Surrogate-model predictions

Crystal	Method	Remark	Result
P42/mnm TaO2(101) on Pna21 MgGeN2(010)	estimated r2SCAN+rVV10	this method failed a lab check: work of separation	work of interfacial separation 3.13 J m⁻²
TiAl(101)/HfTe<sub>2</sub>(0001)	estimated r2SCAN+rVV10	-	work of interfacial separation 0.88 J m⁻²
Zn(0001)/Ni<sub>3</sub>C(10-14)	estimated r2SCAN+rVV10	-	work of interfacial separation 3.67 J m⁻²
CuAu(101) coating on fluorite-structured CoSi<sub>2</sub>(111)	estimated r2SCAN+rVV10	this method has passed no lab check, and failed one on pairs that react	work of separation (WoS) 2.84 J m⁻²
Fm-3m PtSn2(111) on Cmcm AgCuS(001)	estimated r2SCAN+rVV10	this method failed a lab check: work of separation	work of interfacial separation 1.37 J m⁻²
Hf<sub>3</sub>Si<sub>2</sub>(100)/Pd<sub>3</sub>Te<sub>2</sub>(010)	estimated r2SCAN+rVV10	-	work of interfacial separation 3.45 J m⁻²
SiC(110) [F-43m]/La<sub>3</sub>TaO<sub>7</sub>(110)	estimated r2SCAN+rVV10	-	work of interfacial separation 1.75 J m⁻²
BaCeO<sub>3</sub>(001)/CuGaO<sub>2</sub>(01-12)	estimated r2SCAN+rVV10	-	work of interfacial separation 1.41 J m⁻²
CrB(111)/MgI<sub>2</sub>(01-11)	estimated r2SCAN+rVV10	this method failed a lab check: work of separation	work of interfacial separation 0.73 J m⁻²
Mg<sub>2</sub>SiO<sub>4</sub>(100)/TlF<sub>3</sub>(010)	estimated r2SCAN+rVV10	-	work of interfacial separation 1.27 J m⁻²
Fd-3m LiZn(100) on Fm-3m TbTe(100)	estimated r2SCAN+rVV10	-	work of interfacial separation 1.05 J m⁻²
NiSb(10-10)/LiTa<sub>3</sub>O<sub>8</sub>(010)	estimated r2SCAN+rVV10	this method failed a lab check: work of separation	work of interfacial separation 0.46 J m⁻²
Fd-3m HfMo2(100) on Ibam Na3AgO2(001)	estimated r2SCAN+rVV10	this method failed a lab check: work of separation	work of interfacial separation 2.49 J m⁻²
TaAs<sub>2</sub>(10-1)/SnSe(100) [Pnma]	estimated r2SCAN+rVV10	this method failed a lab check: work of separation	work of interfacial separation 0.43 J m⁻²
Mo(110)/rhombohedral Ga<sub>2</sub>O<sub>3</sub>(01-12)	estimated r2SCAN+rVV10	this method failed a lab check: work of separation	work of interfacial separation 2.61 J m⁻²
HfTe<sub>3</sub>(001)/LiF(100)	estimated r2SCAN+rVV10	this method failed a lab check: work of separation	work of interfacial separation 0.23 J m⁻²
Fd-3m LuRh2(110) on Pm-3m YZn(100)	estimated r2SCAN+rVV10	-	work of interfacial separation 4.08 J m⁻²
Fm-3m Ag(100) on I4/mcm W2B(101)	estimated r2SCAN+rVV10	-	work of interfacial separation 2.92 J m⁻²
R-3m KTbS2(0001) on I4/mmm Bi2O2Se(112)	estimated r2SCAN+rVV10	-	work of interfacial separation 0.46 J m⁻²
Be<sub>2</sub>C(111)/Rb<sub>2</sub>PtS<sub>2</sub>(001)	estimated r2SCAN+rVV10	-	work of interfacial separation 0.26 J m⁻²
Bi<sub>4</sub>Si<sub>3</sub>O<sub>12</sub>(110)/BeSe(110)	estimated r2SCAN+rVV10	-	work of interfacial separation 0.84 J m⁻²
TaS<sub>3</sub>(10-2)/BaHI(001)	estimated r2SCAN+rVV10	this method failed a lab check: work of separation	work of interfacial separation 0.16 J m⁻²
ZrRu(110)/V<sub>3</sub>B<sub>2</sub>(100)	estimated r2SCAN+rVV10	-	work of interfacial separation 4.71 J m⁻²
WSi<sub>2</sub>(101)/CoGe<sub>2</sub>(110)	estimated r2SCAN+rVV10	-	work of interfacial separation 3.06 J m⁻²